Rough figures, taken from calculations and perturbed at random

When migration of interstitial K in SiC [P63mc] (4H, charge +1) is calculated with approximate HSE06 (remark: r2SCAN's barrier changed by -0.42 eV from the smaller supercell to the larger, so it may not be converged in the cell's size; At the highest saddle the closed shell isn't the lowest electronic state), the hopping barrier for long-range diffusion (within the (0 0 1) plane) is 2.47 eV.
When a nearest-neighbor pair of a V_O vacancy and a Sc_Zr substitution in m-ZrO2 is calculated with approximate HSE06, the binding energy (attraction positive) for Sc_Zr(-1) + v_O(+1) → Sc_Zr–v_O(0) is 0.73 eV.
We ran approximate HSE06 on the Ca_Al-Ca_Al pair in α-Al2O3 [R-3c] (remark: the host may rearrange around Ca_Al–Ca_Al(+1)) and found that its binding energy (positive if they attract) (Ca_Al(0) + Ca_Al(+1) → Ca_Al–Ca_Al(+1)) is 0.82 eV.
When Sn on the Ga sublattice and an empty As lattice site side by side in ZB GaAs is calculated with approximate HSE06 (remark: Sn_Ga–v_As can rearrange into a lower defect; v_As can rearrange into a lower defect), the Fermi-level-dependent binding energy at mid-gap is 0.54 eV.
When the Lu_Hf-Sr_Hf complex in monoclinic HfO2 [P21/c] is calculated with approximate HSE06 (remark: the host may rearrange around Lu_Hf–Sr_Hf(0); the host may rearrange around Sr_Hf(0)), the binding energy with pair and constituents neutral is 1.2 eV.
We ran approximate HSE06 on N substituting for O beside B replacing a Si atom in α-quartz SiO2 (remark: B_Si–N_O(+3) may not be converged; the host may rearrange around B_Si–N_O(+3)) and found that its equilibrium binding energy at the valence band's top is 2.52 eV.
We ran approximate HSE06 on a Pd atom occupying a Si site in silicon and found that its E(+2/+1) − E_VBM is -0.14 eV.
When Fe on Ga's site next to S on O's site in β-Ga2O3 is calculated with approximate HSE06, the +2/0 level relative to the VBM is 2.11 eV.